Compound & Space group & Case & Method & Result \\
\hline
Na$_{4}$Au$_{2}$BiP & Amm2, #38 & (010) face & an ML model of the study of adsorption in HSE06 (starting from r2SCAN's structures) & HSE06 adsorption energy of O 0.60 eV \\
ordered Hf$_{0.5}$Ti$_{0.5}$C & R$\bar{3}$m, #166 & (10$\bar{1}$4) face & ML-RPBE & E$_{ad}$ of O using RPBE 0.02 eV \\
Zr$_{2}$GaGe$_{3}$ & Amm2, #38 & (011) face & ML-RPBE & E$_{ad}$ of N using RPBE -0.41 eV \\
ScNb3Mn8 & P3m1 & (10-12) surface & ML-BEEF-vdW, on RPBE's structures & E$_{ads}$(H) from BEEF-vdW -0.81 eV \\
TmFe2Si2 & I4/mmm & (103) surface & ML-RPBE & E$_{ad}$ of H using RPBE -0.08 eV \\
ZnSn$_{2}$Bi & R3m, #160 & (10$\bar{1}$7) face & ML-RPBE & E$_{ad}$ of H using RPBE 0.36 eV \\
YCoRh & Pnma, #62 & (101) face & ML-RPBE & *CO adsorption energy ΔE from RPBE -2.06 eV \\
CrTe$_{2}$ & Pa$\bar{3}$, #205 & (100) face & ML-RPBE & E$_{ad}$ of N using RPBE 1.56 eV \\
YZn2Ga3 & P-1 & (001) surface & ML-RPBE & E$_{ad}$ of N using RPBE -0.01 eV \\
Ti$_{3}$VMo & C2/m, #12 & (110) face & ML-RPBE & E$_{ad}$ of H using RPBE -0.91 eV \\
Hf$_{8}$C$_{2}$As$_{3}$ & C2/m, #12 & (20$\bar{1}$) face & an ML model of the study of adsorption in HSE06 (starting from r2SCAN's structures) & HSE06 adsorption energy of H -1.29 eV \\
AlP & P6$_{3}$mc, #186 & (10$\bar{1}$3) face & ML-RPBE & E$_{ad}$ of N using RPBE 0.82 eV \\
Zn$_{2}$CdSi$_{3}$Te$_{3}$Se$_{6}$ & Pc, #7 & (010) face & an ML model of the study of adsorption in HSE06 (starting from r2SCAN's structures) & HSE06 adsorption energy of H 0.72 eV \\
Li$_{2}$SrSn & I4/mmm, #139 & (101) face & an ML model of the study of adsorption in HSE06+D4 (starting from r2SCAN's structures) & adsorption energy E$_{ads}$ of CO calculated using HSE06 with the D4 dispersion correction -1.12 eV \\
VTiN2 & P4/mmm & (110) surface & an ML model of the study of adsorption in HSE06 (starting from r2SCAN's structures) & HSE06 adsorption energy of N 1.05 eV \\
Sn$_{13}$HfGe$_{7}$Sc$_{7}$ & C2, #5 & (010) face & ML-RPBE & E$_{ad}$ of H using RPBE 0.01 eV \\
TiSnB$_{2}$Se$_{6}$ & R$\bar{3}$, #148 & (02$\bar{2}$1) face & ML-RPBE & E$_{ad}$ of H using RPBE 0.36 eV \\
Mo2ScSn4 & R-3m & (10-14) surface & ML-RPBE & *CH$_{3}$ adsorption energy ΔE from RPBE 0.47 eV \\
CaLaMnTaO6 & Pc & (010) surface & an ML model of the study of adsorption in HSE06 (starting from r2SCAN's structures) & HSE06 adsorption energy of H 0.33 eV \\
W3Te3S & R-3 & (11-23) surface & ML-RPBE & E$_{ad}$ of O using RPBE 0.49 eV \\
YZr$_{2}$As$_{2}$ & I4/mmm, #139 & (001) face & an ML model of the study of adsorption in HSE06+D4 (starting from r2SCAN's structures) & adsorption energy E$_{ads}$ of OH calculated using HSE06 with the D4 dispersion correction -2.06 eV \\
Sc$_{2}$CS & Fd$\bar{3}$m, #227 & (110) face & ML-RPBE & E$_{ad}$ of N using RPBE -1.01 eV \\
PrMg$_{5}$Sn & P6$_{3}$/mmc, #194 & (11$\bar{2}$0) face & ML-BEEF-vdW, on RPBE's structures & BEEF-vdW adsorption energy of CO -1.00 eV \\
Ni$_{4}$IrCu$_{4}$ & I4/mmm, #139 & (101) face & ML-r2SCAN meta-GGA & energy of sulfur adsorption with the regularized-restored SCAN (r²SCAN) functional -2.22 eV \\
CaPt & Pnma, #62 & (210) face & an ML model of the study of adsorption in HSE06+D4 (starting from r2SCAN's structures) & ΔE_H* (HSE06+D4) -0.71 eV \\
WZnAl$_{2}$ & P4/nmm, #129 & (001) face & ML-RPBE & E$_{ad}$ of H using RPBE -0.25 eV \\
InFeO3 & C2/m & (001) surface & ML-RPBE & E$_{ad}$ of H using RPBE -0.57 eV \\
Ta7FeGe16 & P4/m & (121) surface & ML-RPBE & E$_{ad}$ of H using RPBE -0.13 eV \\
AlZnGe & P6$_{3}$/mmc, #194 & (10$\bar{1}$4) face & an ML model of the study of adsorption in HSE06 (starting from r2SCAN's structures) & energy of adsorption of NH$_{3}$ from the Heyd–Scuseria–Ernzerhof (HSE06) functional -0.75 eV \\
ScNiSn & Pnma, #62 & (101) face & an ML model of the study of adsorption in HSE06 (starting from r2SCAN's structures) & HSE06 adsorption energy of H -0.90 eV \\
La2Fe3Ge5 & Ibam & (110) surface & an ML model of the study of adsorption in HSE06 (starting from r2SCAN's structures) & HSE06 adsorption energy of H -0.42 eV \\
BaGaSiH & P3m1 & (0001) surface & ML-BEEF-vdW, on RPBE's structures & BEEF-vdW adsorption energy of CO -0.67 eV \\